Formula, Theory, Specific interfacial energy [J m-2]
VPt on top of InAlP₂ (110), ML-DFT (r2SCAN), 0.69
Ti₃Rh₅ on top of SiGe (110), ML-DFT (r2SCAN), 0.13
Sc₅Pb₃ on top of diamond (111), ML-DFT (r2SCAN), 2.59
ZrGa2 on ZnTe(110), ML-DFT (r2SCAN), 0.86
NbRh₃ on top of GaAs (001), ML-DFT (r2SCAN), 0.67
YIr₂ on top of SiGe (001), ML-DFT (r2SCAN), 0.05
TiNi3 on diamond(110), ML-DFT (r2SCAN), 3.84
YSb on top of O-terminated diamond (110), ML-DFT (r2SCAN), -2.21